Surrogate-model predictions

{"formula": "4H-carborundum", "sg": "P63mc, hexagonal", "case": "O_i–Sn_C center", "xc": "ML-estimated HSE06", "remark": "shallow levels aren't counted", "(0/2−) thermodynamic transition level above the valence band edge [eV]": 2.45}